## SrWTeO$_{5}$F$_{2}$ (P2$_{1}$/c, No. 14)
ML-r²SCAN results
highest phonon frequency: 931 cm-1

## TiO$_{2}$(100) (P4$_{2}$/mnm) on top of W$_{2}$C(010) (Pbcn)
ML-r2SCAN+rVV10 results
shortest distance across: 1.94 Å

## Zr$_{4}$SnC$_{2}$Sb (P$\bar{6}$m2, No. 187)
ML-r²SCAN results
volume: 18.0 Å³ per atom

## Fm-3m NaCl(110) on P212121 BaGeO3(001)
ML-r2SCAN+rVV10 results
shortest distance across: 2.26 Å

## Na2CaZrO4 (P2/m)
ML-r2SCAN shifted to the HSE06 gap results
refractive index at 589 nm: 1.85

## YZnVO$_{5}$ (P2$_{1}$/c, No. 14)
ML-r2SCAN+SOC results
conduction spin splitting coefficient α: 0.0000 eV Å

## In3Cu2Ag6B5S16 (I-4)
ML-r²SCAN results
largest clamped film e31f: 0.42 C/m²

## amorphous Ta70Ge30 oxide
ML-r2SCAN+rVV10 results
remark: a learned potential made the glass
mean coordination of the cations: 5.19

## Ba$_{12}$Ca$_{6}$V$_{2}$InBi$_{3}$ (I4mm, No. 107)
ML-r²SCAN results
elastic constant (C13): 11 GPa

## CaGa$_{2}$Al (Pnma, No. 62)
ML-r²SCAN results
density: 4.13 g/cm³

## LaSnSi (Cmcm)
ML-r²SCAN results
permittivity at 633 nm (ε2): 16.1

## Si5H4CuO4 (P41212)
ML-r2SCAN+rVV10 results
hole density of states mass: 8.2 m_e

## Sr2Ru3AuSn4 (P-4m2)
ML-r²SCAN results
reflectance (550 nm): 49.5 %

## C$_{3}$H$_{3}$MnCuO$_{6}$ (P1, No. 1)
ML-r2SCAN+U+rVV10 and HSE06 results
largest shear d: 17.2 pC/N

## LiMg$_{2}$AlS$_{4}$ (I$\bar{4}$2m, No. 121)
ML-r2SCAN and r2SCAN+rVV10 results
highest polar longitudinal frequency: 507 cm-1

## Hf(10$\bar{1}$0) (P6$_{3}$/mmc)/GaSb(100) (F$\bar{4}$3m)
ML-r2SCAN+rVV10 with HSE06 band edges results
remark: this method failed a lab check
hole barrier: 0.10 eV

## ordered Mg$_{4}$Sb$_{2}$Te$_{0.5}$S$_{0.5}$ (I$\bar{4}$2d, No. 122)
ML-r2SCAN+rVV10 and r2SCAN results
largest shear d: 10.5 pC/N

## In2SnSeO7 (P-1)
ML-r2SCAN shifted to the HSE06 gap+SOC results
Abbe number: 22.1

## Sr2Co3P3 (Immm)
ML-r²SCAN results
reflectance (650 nm): 50.0 %

## Ba$_{3}$FeNbO$_{7}$ (I4mm, No. 107)
ML-HSE results
estimated least direct gap: 2.94 eV

## Sc$_{2}$Si$_{2}$S$_{7}$ (C2, No. 5), Br$_\text{S}$
ML-r2SCAN with HSE06 band edges results
remark: further charges may be stable
transition level below conduction band (+1/0): 0.33 eV

## Y$_{5}$MnNiRuSeS$_{8}$ (Amm2, No. 38)
ML-r²SCAN results
mean phonon frequency: 190 cm-1

## ordered Cs$_{0.5}$Li$_{0.5}$NH$_{2}$SO$_{3}$ (P$\bar{1}$, No. 2)
ML-r2SCAN shifted to the HSE06 gap results
efficiency of an ideal solar cell 0.5 μm thick by direct absorption: 0.0 %

## BaO4Ge12 (Im-3)
ML-r²SCAN results
Poisson ratio: 0.259

## LaLuWB6 (Pbam)
ML-r²SCAN results
elastic constant (C12): 81 GPa

## ScPd$_{3}$P$_{2}$ (Cmmm, No. 65)
ML-r²SCAN results
mean sound speed: 2.60 km/s

## amorphous Si45Lu22Al17La16 oxide
ML-r2SCAN with HSE06's shift results
remark: a learned potential made the glass; this method failed a lab check
refractive index at 633 nm: 1.723

## RbMgF$_{3}$ (Pm$\bar{3}$m, No. 221), 300 K
ML-r²SCAN results
frequency below which heat is carried (90%): 314 cm-1

## Ca$_{4}$Sc$_{2}$Ag$_{3}$SbTe$_{4}$Se$_{6}$ (C2, No. 5)
ML-r2SCAN+rVV10 results
Debye temperature of the mean phonon frequency: 236 K

## Li$_{2}$InBO$_{4}$ (P$\bar{1}$, No. 2)
ML-r²SCAN results
hole polaron mass: 12.3 m_e

## ordered Ba$_{0.5}$Sr$_{2}$Ca$_{0.5}$Mg$_{2}$Sn (P$\bar{3}$m1, No. 164)
ML-r²SCAN results
unscreened plasma energy of free electrons: 2.19 eV

## Rh(111) on Ga2O3(0001) (corundum structure)
ML-r2SCAN+rVV10 results
remark: this method failed a lab check
contact angle: 117 degrees